AsPS3 (I212121) / ML-DFT (r2SCAN) / clamped-ion permittivity ε_∞ computed with the r2SCAN functional: 5.49
Al1 O4 U1 (Pbcn, orthorhombic) / ML-r2SCAN+U and HSE06 / electronic contribution to the dielectric constant: 4.32
Er1 S2 Tl1 (R-3m, rhombohedral) / ML-DFT (r2SCAN) / clamped-ion permittivity ε_∞ computed with the r2SCAN functional: 6.65
F20 K1 Li4 Nb4 O4 Rb3 (Pna2_1, orthorhombic) / ML-DFT (r2SCAN) / electronic contribution to the dielectric constant: 2.26
C5H9N2O8Tb (C222_1, orthorhombic) / ML-r2SCAN and r2SCAN+rVV10 / electronic contribution to the dielectric constant: 2.53
KNaPrTaO5 (P4/nmm) / ML-DFT (r2SCAN) / electronic contribution to the dielectric constant: 3.28
Ba4 O9 Ta2 (P-3c1, trigonal) / ML-DFT (r2SCAN) / electronic contribution to the dielectric constant: 3.77
Ge1 O2 Zn1 (Pc, monoclinic) / ML-DFT (r2SCAN) / clamped-ion permittivity ε_∞ computed with the r2SCAN functional: 4.39
Ba1 F4 O1 Ti1 (Pbcn, orthorhombic) / ML-hybrid DFT (HSE06) / electronic contribution to the dielectric constant: 2.79
F8 Li2 Sn3 (C2/m, monoclinic) / ML-hybrid DFT (HSE06) / electronic contribution to the dielectric constant: 2.73
CuAlTe2 (Pna21) / ML-r2SCAN+rVV10 and HSE06 / electronic contribution to the dielectric constant: 7.85
Ge4 Se1 Sn1 Te4 (R3m, rhombohedral) / ML-r2SCAN and r2SCAN+rVV10 / electronic contribution to the dielectric constant: 31.7
Nd3 O9 Re2 (P-1, triclinic) / ML-hybrid DFT (HSE06) / electronic contribution to the dielectric constant: 5.35
potassium ditungstate (Cmce, orthorhombic) / ML-DFT (r2SCAN) / electronic contribution to the dielectric constant: 3.07
Br16 Hg2 P20 Se4 Zn1 (P2_1/c, monoclinic) / ML-DFT (r2SCAN) / electronic contribution to the dielectric constant: 4.74
B1 O6 Sb1 Te1 (P2_1, monoclinic) / ML-DFT (r2SCAN) / clamped-ion permittivity ε_∞ computed with the r2SCAN functional: 3.82